These calculated values have been blurred a little, so none is exact.

Q: What is the approximate r2SCAN with HSE06 band edges p-type Schottky barrier height for crystalline Zr3WN4 deposited on ZrO2 (remark: a learned potential made the glass; doubtful)? A: 3.91 eV.
When Cr on ZnTe(001) (remark: this method failed a lab check: a barrier's change between two contacts on one III–V crystal; this method failed a lab check: a barrier's change between two nitrides or other such compounds on Si or Ge) is treated with approximate r2SCAN with HSE06 band edges, the p-type Schottky barrier height is about 0.80 eV.
Here the p-type Schottky barrier height for largely disordered Ba3Ta on amorphous ZrO2 with 4.5 O/nm² between them (remark: a learned potential made the glass; doubtful) is given by approximate r2SCAN with HSE06 band edges as about 4.75 eV.
Method: approximate r2SCAN with HSE06 band edges; property: p-type Schottky barrier height; structure: Ru3Mo deposited on HfO2 (remark: a learned potential made the glass; doubtful); value: 3.35 eV.
The table lists the approximate r2SCAN+rVV10 with HSE06 band edges p-type Schottky barrier height for the cubic LaMg2(111)/orthorhombic Sr2Si(100) contact (remark: this method failed a lab check: a barrier's change between two metals on one substrate) as about 0.5 eV.
The approximate r2SCAN with HSE06 band edges p-type Schottky barrier height for Pd2Si on CdTe(110) (remark: this method failed a lab check: a barrier's change between two contacts on one III–V crystal; this method failed a lab check: a barrier's change between two nitrides or other such compounds on Si or Ge) is about 1.08 eV.
With approximate r2SCAN with HSE06 band edges, the p-type Schottky barrier height for the interface between NiSi2 and Ga2AsSb(110) (remark: this method failed a lab check: a barrier's change between two contacts on one III–V crystal; this method failed a lab check: a barrier's change between two nitrides or other such compounds on Si or Ge) is about 0.3 eV.
Checked the approximate r2SCAN+rVV10 with HSE06 band edges p-type Schottky barrier height for the tetragonal Fe2B(001)/scheelite-type ZrGeO4(001) contact (remark: this method failed a lab check: a barrier's change between two metals on one substrate) and got 3.97 eV.
Based on approximate r2SCAN with HSE06 band edges, the p-type Schottky barrier height for crystalline Ni3Ir deposited on HfSiO4 (remark: a learned potential made the glass; doubtful) is estimated at 3.6 eV.
The approximate r2SCAN with hybrid band edges functional places the VBO (InAlAs2 − Ga0.9Ti0.1O1.55) for the InAlAs2–Ga0.9Ti0.1O1.55 interface (remark: a learned potential made the glass; this method failed its lab check) at about 3.16 eV.
For reference, the approximate r2SCAN with HSE06 band edges p-type Schottky barrier height for TiRu on Ge(111) (remark: this method failed its lab check) is -0.5 eV.
We report the approximate r2SCAN+rVV10 with HSE06 band edges p-type Schottky barrier height for the α-Ti3AlC2(0001)/tetragonal HgCdTe2(100) [zincblende (110)] contact (remark: this method failed a lab check: a barrier's change between two metals on one substrate) as about 1.3 eV.
The entry for amorphous HfSiO4 on monolayer MoS2 (remark: a learned potential made the glass; this method failed its lab check) records the approximate r2SCAN with hybrid band edges VBO (MoS2 − HfSiO4) as 3.41 eV.
Evaluating the p-type Schottky barrier height for the interface between Au and diamond(111) (remark: this method failed its lab check) with approximate r2SCAN with HSE06 band edges gives 1.2 eV.
Approximate r2SCAN with HSE06 band edges p-type Schottky barrier height for LuRu deposited on ZrO2 (remark: a learned potential made the glass; doubtful): about 4.2 eV.
The approximate r2SCAN with HSE06 band edges number for the p-type Schottky barrier height of the interface between ErSi and In2AsP(001) (remark: this method failed a lab check: a barrier's change between two contacts on one III–V crystal; this method failed a lab check: a barrier's change between two nitrides or other such compounds on Si or Ge; 4f levels left out) is 0.9 eV.
Here the p-type Schottky barrier height for the interface between TiP and AlGaN2(10-10) (remark: this method failed its lab check) is given by approximate r2SCAN with HSE06 band edges as 3.45 eV.
